Estimates, from a fitted model

# ML-estimated bandgap [electron volts]; ML-estimated thermal conductivity [W/(cm K)]; ML-estimated highest phonon frequency [cm⁻¹]; ML-estimated point of fusion [K]
Na₃Y₃Ge₃Ru₂S₁₆ | 1.76 0.0125 440 1190
Ta3VW3O16 | 1.32 0.0354 910 1760
Ag₃NbO₃.₇Te₀.₃ | 2.08 0.0058 750 1132
Ca2IN | 2.86 0.0274 424 1654
BaCd₃H₆Cl₂O₆ | 4.19 0.0149 2820 925
KLiTe0.95Pt0.05 | 2.55 0.0160 322 1109
Cu₀.₀₂Ba₀.₉₈NbO₂N (Pm3̄m) | 1.75 0.0351 647 1910
KBe2BBr2O3 | 7.14 0.0276 1423 1132